According to ML-r²SCAN+rVV10, tetragonal CaBaBi2 (P4/mmm) has a reflectance (450 nm) of 33.6 %.
According to ML-DFT-HSE06, KBaInP2 (Pbcm) has a birefringence of 0.290.
According to ML-DFT-r2SCAN, cubic V6SiGe (Pm-3) has a log moment slope with log volume of 3.75.
According to ML-DFT-r2SCAN, monoclinic Gd8Al4Ag2Sn3O16 (C2/m) has a largest atomic moment of 6.9 μB.
At the ML-r²SCAN+rVV10 level, orthorhombic Rb2PdTe2 (Immm) shows a cohesive energy with spin-orbit coupling of 3.05 eV/atom.
At the ML-DFT-r2SCAN level, orthorhombic Hf3RhSi3 (Cmcm) shows an interband ε2 (0.75 eV) of 40.8.
According to ML-DFT-r2SCAN, Ta2Co9Ir10Pt3 (R-3m) has a resistivity times mean free path along best axis of 9.8 ×10⁻¹⁶ Ω m².
According to ML-DFT-r2SCAN, Nb2CrGeSe6 (R3) has a volume of 22.1 Å³/atom.
At the ML-r²SCAN+rVV10 level, a C2/m NbTe2(20-1)/P6_3/mcm Ti5Si3(10-10) junction shows a contact potential of 1.36 eV.
At the ML-DFT-r2SCAN level, trigonal PdCSn2 (P-3m1) shows an elastic constant (C11) of 165 GPa.
At the ML-r²SCAN+rVV10 shifted to the HSE06 gap level, AlAsSe3 (Pnma) shows an onset of direct absorption at 10 per μm of 2.30 eV.
According to ML-DFT-r2SCAN, triclinic Zn2Ga2O5 (P-1) has a minimum lattice thermal conductivity of 1.40 W/(m K).
According to ML-DFT-r2SCAN, orthorhombic K5OsO4F2 (Amm2) has a distance to the next valence band of its spin of 1.790 eV.
According to ML-r²SCAN+U shifted to the HSE06 gap, hexagonal Cr2NiB2P2O13 (P6_3/mmc) has a refractive index at 589 nm (along c) of 1.79.
At the ML-r²SCAN+D4 level, trigonal HfTeS (P3m1) shows a plasmonic quality −ε1/ε2 at 633 nm of 0.15.
At the ML-DFT-r2SCAN level, orthorhombic TiMnCoPt (Pmmm) shows a density of 10.7 g/cm³.
At the ML-DFT-PBEsol level, CsLaCu2OI4 (P2/m) shows a volume of 32.6 Å³/atom.
According to ML-DFT-r2SCAN, orthorhombic La12Fe10S9N5 (Cmmm) has a density of 6.06 g/cm³.
At the ML-DFT-r2SCAN level, monoclinic Sr3In8Ga4Ag6Au12 (Cm) shows a unscreened plasma energy of free electrons of 4.54 eV.
At the ML-r²SCAN+rVV10 level, a Fm-3m CaTe(100)/R-3m KTbS2(10-14) junction shows an interface dipole of 0.52 eV.
At the ML-DFT-HSE06 level, orthorhombic BaY2CoO5 (Pnma) shows a birefringence of 0.035.
According to ML-DFT-r2SCAN, orthorhombic PdPtCuGa (Pmmm) has a width of hyperbolic range of 0.000 eV.
At the ML-DFT-r2SCAN level, monoclinic Pd2SnGe (P2_1/m) shows an absorption of a small sphere in water (700 to 1350 nm) of 5.12 μm²/μm³.
At the ML-r²SCANh level, triclinic Ac8PdTa7O31F (P1) shows a magnetic moment of 0.000 μB/atom.